These calculated values have been blurred a little, so none is exact

approximate HSE06 predicts that the 1NN complex of substitutional S on the C site with interstitial F in 4H-SiC (P63mc) has a +1/0 level, VBM-referenced of 2.8 eV.

approximate HSE06 gives a complex of interstitial F and a F_i interstitial in cubic CaF2 a ε(0/-1) − E_V of 1.56 eV.